formula; symmetry; case; theory; remark; result
cubic KMgH₃(110) on top of tetragonal Ba₂ZnN₂(001); -; -; ML-r²SCAN+rVV10 with HSE06 band edges; -; valence band offset (KMgH₃ relative to Ba₂ZnN₂) -3.05 eV
C₁₁H₁₃FP₂O₅; P-1; -; ML-r²SCAN+rVV10; -; conduction-band effective mass 6.4 m0
K₂Ge₄O₉; P-42₁m; -; ML-r²SCAN+rVV10; -; estimated bandgap energy 3.67 eV
Ra₂GeS₃F₂; Pnma; -; ML-HSE06 hybrid DFT; -; high-frequency dielectric constant ε_∞ 3.74
Y₅FeCoB₃; P1; (3-10) facet; ML-RPBE; -; RPBE adsorption energy of C 1.27 eV
interface between Cr(110) and rock salt-type LiF(110); -; -; ML-r²SCAN+rVV10 with HSE06 band edges; -; barrier height Φ_Bn 5.23 eV
bilayer InSiSe3; -; -; ML-r²SCAN+rVV10; this method failed a lab check; ideal work of separation 0.251 J m-2
SrCu₃NbO₅; P1; -; ML-r2SCAN meta-GGA; -; ΔH_f -1.92 eV/atom
Mg₃MoN₄; P2/c; -; ML-r2SCAN meta-GGA; -; K_0 175 GPa
amorphous Be0.8Ti0.2O1.2 on GaN; -; -; ML-r²SCAN with hybrid band edges; "a learned potential made the glass; this method failed a lab check"; conduction-edge offset (Be₀.₈Ti₀.₂O₁.₂ relative to GaN) 1.57 eV
CaIn₄Ni₉Au; R3m; -; ML-r2SCAN meta-GGA; -; modulus of rigidity (G) 50 GPa
Na₂MgP₂O₇; P-1; -; ML-r2SCAN meta-GGA; -; conduction-band effective mass 0.51 m0
In₀.₁₈₇₅Ga₀.₈₁₂₅As₀.₀₆₂₅Sb₀.₉₃₇₅/GaAs₁₋ₓSbₓ (x = 0.1875) heterojunction, pseudomorphic on GaAs(001); -; -; ML-HSE06+SOC; this method failed a lab check; valence band offset (In₀.₁₈₇₅Ga₀.₈₁₂₅As₀.₀₆₂₅Sb₀.₉₃₇₅ relative to GaAs₀.₈₁₂₅Sb₀.₁₈₇₅) 0.88 eV
Be₂HfReO₆; C2/m; (20-1) facet; ML-r2SCAN meta-GGA; -; specific surface energy 1.28 J m-2
ML BiOI in contact with Sn(100); -; -; ML-r²SCAN+rVV10; -; unrelaxed W_sep 0.30 J m-2
AgAuO·H2O; P1; (001) surface; ML-r2SCAN meta-GGA; -; specific surface energy 0.31 J m-2